Surrogate-model predictions for materials that may not exist (not simulated directly)

- Ca₅YGa₄Si (No. 8): ML-r²SCAN interband imaginary permittivity ε″ at 1 eV 26.0
- LaRh₂Sn (No. 123): ML-r²SCAN interband imaginary permittivity ε″ at 1 eV 27.0
- Ta2Mo2C3 (C2/m): ML-r²SCAN interband imaginary permittivity ε″ at 1 eV 36.2
- Sr₃Ni₃Pd₂Au (No. 123): ML-r²SCAN interband imaginary permittivity ε″ at 1 eV 29.5
- Zr₂TiCr₁₂W₃ (No. 35): ML-r²SCAN interband imaginary permittivity ε″ at 1 eV 47.5
- SnY₂ (No. 62): ML-r²SCAN interband imaginary permittivity ε″ at 1 eV 23.9
- Ca₉Zn₉Cd₂Ir₄ (No. 10): ML-r²SCAN interband imaginary permittivity ε″ at 1 eV 35.8
- La₅Ti₉Sn₂P₂C₃ (No. 64): ML-r²SCAN interband imaginary permittivity ε″ at 1 eV 27.5
- Pd₄Pt₅AuN₂ (No. 115): ML-r²SCAN interband imaginary permittivity ε″ at 1 eV 46.3
- Ba₂Pt₄AgAs₃ (No. 115): ML-r²SCAN interband imaginary permittivity ε″ at 1 eV 14.7
- K₂Bi₂Sb₂S (No. 139): ML-r²SCAN+rVV10 interband imaginary permittivity ε″ at 1 eV 19.3
- Sr5Ca3 (P4/mmm): ML-r²SCAN interband imaginary permittivity ε″ at 1 eV 17.2
- AlLa₂Mg (No. 99): ML-r²SCAN interband imaginary permittivity ε″ at 1 eV 49.8
- Y₇CuAg (No. 44): ML-r²SCAN interband imaginary permittivity ε″ at 1 eV 32.1
- La₃Cu₂Ga₇ (No. 156): ML-r²SCAN interband imaginary permittivity ε″ at 1 eV 43.2
- Ta₃Nb₃ZnPb (No. 115): ML-r²SCAN interband imaginary permittivity ε″ at 1 eV 38.0
- La₁₅HfSc₄Zn₁₄Ga₂ (No. 187): ML-r²SCAN interband imaginary permittivity ε″ at 1 eV 47.9
- Pt₈Al₂P (No. 12): ML-r²SCAN interband imaginary permittivity ε″ at 1 eV 38.4
- Mn₂TaGe (No. 225): ML-r²SCAN interband imaginary permittivity ε″ at 1 eV 24.6
- Ti₉Sn₆Se₉S₆O₅ (No. 189): ML-r²SCAN interband imaginary permittivity ε″ at 1 eV 8.9
- Zn₇As₃ (No. 12): ML-r²SCAN interband imaginary permittivity ε″ at 1 eV 14.8
- CaLaCo4In2 (P-6m2): ML-r²SCAN interband imaginary permittivity ε″ at 1 eV 29.4
- MnCoSi₄ (No. 87): ML-r²SCAN interband imaginary permittivity ε″ at 1 eV 20.4
- Mn₂Fe₂Ni₂GaAl (No. 115): ML-r²SCAN interband imaginary permittivity ε″ at 1 eV 28.0
- YPd₃In₂ (No. 191): ML-r²SCAN interband imaginary permittivity ε″ at 1 eV 25.1
- W2Rh9Co (P4/mmm): ML-r²SCAN interband imaginary permittivity ε″ at 1 eV 68
- TaSn9In2 (P4/mmm): ML-r²SCAN interband imaginary permittivity ε″ at 1 eV 85
- Sc6Co2Ga (Immm): ML-r²SCAN interband imaginary permittivity ε″ at 1 eV 35.5
- Mn₃Zr₃S₈ (No. 166): ML-r²SCAN interband imaginary permittivity ε″ at 1 eV 2.73
- Ti₈C₂S₃ (No. 12): ML-r²SCAN interband imaginary permittivity ε″ at 1 eV 37.9
- V₅O₆ (No. 163): ML-r²SCAN interband imaginary permittivity ε″ at 1 eV 5.01
- La2Cu36Au (I4/mmm): ML-r²SCAN interband imaginary permittivity ε″ at 1 eV 46.4